The following values are all machine-learning estimates of the named functional's results, rather than calculations or measurements. Some random noise has been added.

System: F at an interstitial site at the buried interface of Sb-covered Ge (110) (remark: an idealized interface); functional: ML-estimated r2SCAN; dopant segregation energy: -0.9 eV.
Turning to a pair made of Mn incorporated on the Si sublattice and the Ge vacancy in zinc-blende Si0.5Ge0.5 (ordered alloy), the ML-estimated HSE06 E_bind for neutral pair from neutral constituents (> 0 is attractive) amounts to 1.80 eV.
With exchange and correlation described by ML-estimated r2SCAN, the relaxed adhesion energy (work per area to split the interface, minimized over which surface keeps the impurity) for CoAl (110) bonded to MoB₂ (011̄2) (rhombohedral MoB₂ structure) with 9.3 atoms/nm² of O in between (remark: not checked against measurements) is about 1.2 J m⁻².
For reference, the ML-estimated r2SCAN dopant segregation energy for In on Ge (001) with an interstitial Ru atom at the interface (remark: an idealized interface) is -2.09 eV.
The ML-estimated HSE06 number for the binding energy (positive if they attract) (between neutral defects) of the Ni–Ti complex (Ni_Si–Ti_i) in silicon (Si) is 2.7 eV.
Property: segregation energy (negative when the best interface site is more stable than a site inside the semiconductor); system: vanadium at an interstitial site at the Ge (001) face beneath a layer of Ta₂Ni (remark: an idealized interface); ML-estimated r2SCAN value: -3.1 eV.
For the vacancy–tellurium complex (v_Ga–Te_N) in GaN, ML-estimated HSE06 gives the binding energy (> 0 is attractive) for neutral pair from neutral constituents as 6.0 eV.
For the Mn–Au complex (Mn_i–Au_i) in HfSiO4 (hafnium silicate) (I41/amd), the ML-estimated HSE06 pair binding energy (isolated defects minus complex) for neutral defects is 2.6 eV.
ML-estimated HSE06 | N on O's site next to interstitial Cl in cubic Sc2O3 (Ia-3) | pairing energy (neutral pair from neutral constituents, > 0 is attractive) | about 1.04 eV
The binding energy Eb (> 0 is attractive) for neutral pair from neutral constituents obtained with ML-estimated HSE06 for interstitial Pd next to interstitial Pt in diamond-cubic Ge (Fd-3m) is 0.8 eV.
Here the segregation energy (best interface site versus semiconductor bulk, negative values favour pile-up) for In (body-centred tetragonal) on Si (110) with a single Hf interstitial at the interface (remark: an idealized interface) is given by ML-estimated r2SCAN as -2.0 eV.
The ML-estimated HSE06 number for the total association energy (energy released when the vacancy and all dopants come together, all species neutral) of a monovacancy with one P and three Si substituted in its first shell in diamond-cubic Ge is 1.1 eV.
Checked the ML-estimated HSE06 binding energy for neutral defects (positive if bound) for Sn on Si's site next to vanadium on Ge's site in zinc-blende SiGe (F-43m, an ordered alloy) and got about 0.6 eV.
